Surrogate-model predictions for materials that may not exist.

A dilute In solute in Ti (P63/mmc) was studied in ML-r2SCAN meta-GGA, where its E_sol relative to the pure solute element equals -0.63 eV.
Within ML-r²SCAN+rVV10 with HSE06 band edges, the CoSi₂(111)/MoSe₂ monolayer contact (remark: this method failed a lab check) is found to have a ΦBn of 1.23 eV.
amorphous Sr₀.₉₄Ca₀.₀₆O₀.₆₄₃N₀.₂₃₈ was studied in ML-r²SCAN+rVV10 (remark: a learned potential made the glass), where its modulus of elasticity in tension equals 45.1 GPa.
A neutral nitrogen vacancy (VN) in orthorhombic Be₇C₂N₂ (Pmma) (μ_N at the N-rich limit) was studied in ML-r2SCAN meta-GGA, where its E_form equals 5.46 eV.
amorphous 42.9Al₂O₃-35.7TiO₂-21.4SiO₂ (mol%) was studied in ML-r²SCAN with HSE06's shift (remark: a learned potential made the glass; this method failed a lab check), where its estimated optical band gap (Tauc) equals 4.39 eV.
an YB₂/CdSe(10-10) stack was studied in ML-r2SCAN meta-GGA, where its interfacial energy σ equals -0.18 J/m2.
a (100)-oriented tetragonal SrAg₂SiSe₄ surface (I-42m) (from the bulk band edges) was studied in ML-HSE06 hybrid DFT, where its ionization potential (IP) equals 5.02 eV.
Within ML-r2SCAN meta-GGA, a RuZn₃/3C-SiC(110) stack is found to have an interfacial energy σ of 2.08 J/m2.